Estimates, from a fitted model

Columns: ML-estimated Poisson's ratio σ; ML-estimated point of fusion [K]; ML-estimated formation energy [eV per atom]; ML-estimated average volume per atom [Å³]
C4HfSbTi4 (Fm-3m) | 0.22, 2636, -0.92, 12.74
Gd2P4S16Sr3 (Pbcn) | 0.29, 1236, -1.35, 23.8
Ho2LaO7Ta | 0.26, 2476, -3.73, 13.74
Re0.95Co0.05 | 0.29, 3094, -0.05, 14.51
Au3F12Y | 0.30, 609, -1.89, 15.29
CaLi4SO6 | 0.27, 1272, -2.48, 10.61
Rh0.97Ir0.03 | 0.26, 2156, 0.01, 13.79
Ni3.04Al0.836In0.044Zr0.08 | 0.30, 1522, -0.39, 11.65
Zr3Si0.76Sn0.24C2 | 0.22, 2633, -0.98, 15.18
AuFePt | 0.36, 1477, -0.11, 14.90
Ti3Si0.6Ge0.4C2 | 0.20, 2456, -0.90, 12.08
CrGe0.279N0.651 | 0.25, 1790, -0.48, 10.36
KLiO (C2/m) | 0.29, 1068, -1.64, 14.99
Cr5P4 | 0.17, 1606, -0.54, 12.83
N2ORu2 | 0.33, 1454, -0.18, 10.56
Gd3Si14Y10 | 0.21, 2030, -0.88, 21.5
CeNi11V | 0.32, 1480, -0.20, 12.22
Sr0.9Ca0.1CuO2 | 0.27, 1621, -1.94, 13.56
C3N2Ta2Ti3 (Fm-3m) | 0.21, 3059, -1.24, 10.47
Nb0.6Sc0.4Co0.964 | 0.33, 1576, -0.27, 14.85